# ML estimates for materials that may not exist (not first-principles results)

When the (310) face of tetragonal C2Ho2Mo (space group #136) is calculated with ML-r²SCAN, the E_ads of OH (r2SCAN) is -2.83 eV.

We ran ML-r²SCAN on trigonal As2BaMg2 (space group #164) (at 300 K) and found that its isotopically pure lattice thermal conductivity is 6.9 W/(m·K).

When Bi14MoO24 (space group I4/m) is calculated with ML-r²SCAN, the enthalpy of formation is -1.36 eV per atom.

We ran ML-r²SCAN on triclinic Ba2Be2O6Zn (space group #2) and found that its conduction-band effective mass is 1.91 m_0.

We ran ML-r²SCAN on a-SiO2/(V,La)Ox/a-HfO2 (interlayer with V:La = 50:50 and 3.6×10¹⁴ cations cm⁻²) (remark: a learned potential made the glass; this method failed a lab check; the HfO2 is largely crystalline) and found that its ΔVth is -0.387 V.

When the (10-10) surface of V2Cr2Mo3N8 (space group P31m) is calculated with ML-r²SCAN, the electron work function is 4.48 eV.

When a neutral barium monovacancy in hexagonal BaP22PtRu36Zn6 (space group #189) (Ba-rich) is calculated with ML-r²SCAN, the formation energy is 3.39 eV.

When monoclinic Y2Cr2O8·H2O (space group #15) is calculated with ML-r2SCAN+rVV10, the hole mass is 7.5 m_0.

We ran ML-r2SCAN+rVV10 with HSE06 band edges on NiB(010) on Zn2SnO4(010) [spinel (110)] (remark: this method failed a lab check) and found that its electron Schottky barrier is 0.64 eV.

We ran ML-r²SCAN on a dilute solid solution of copper in bcc niobium and found that its solution energy referenced to the solute's elemental chemical potential is 0.46 eV.

We ran ML-r²SCAN on rhombohedral Ca12O28Si2Sr3W3 (space group #148) and found that its average linear thermal expansion coefficient at 300 K is 10.7 ×10⁻⁶ K⁻¹.

We ran ML-HSE06 on the (010) face of triclinic Lu2O5Sr2 (space group #2) (from the bulk band edges) and found that its valence band maximum below the vacuum level is 4.94 eV.